{"compound": "Ba2Ag6GaSn", "space_group": "R-3m", "method": "ML-DFT (r2SCAN)", "imaginary part of the interband dielectric function at 1.25 eV": 26.5}
{"compound": "Ti2PdAl", "space_group": "P4/mmm", "method": "ML-DFT (r2SCAN)", "imaginary part of the interband dielectric function at 1.25 eV": 26.0}
{"compound": "Ba2RhIn", "space_group": "Amm2", "method": "ML-DFT (r2SCAN)", "imaginary part of the interband dielectric function at 1.25 eV": 19.8}
{"compound": "Y8HfGaPt2Rh5", "space_group": "R3m", "method": "ML-DFT (r2SCAN)", "imaginary part of the interband dielectric function at 1.25 eV": 21.9}